Estimates, from a fitted model

# ML-estimated ionization energy [eV]; ML-estimated melting point [K]
ZrS₀.₇₃Se₁.₂₇ is 6.45 1600
Te₂Hg₃F₂ is 6.11 760
SrH₅PbBr₃N₂ is 6.30 680
AlBi₂Se₂ICl₄ is 6.57 700
Sr₂Cu₃Se₂F₅ is 5.18 1100
CH₅N₂GeCl₃ is 7.39 410
Mg₄WO₇ is 7.48 2100
PbF3 is 9.05 780